Machine-learning estimates, not calculations

With ML-r2SCAN+rVV10, we obtain for MoP(0001) [P-6m2]/CoSi2(111) [Fm-3m] a work of separation per unit area of 4.69 J/m^2.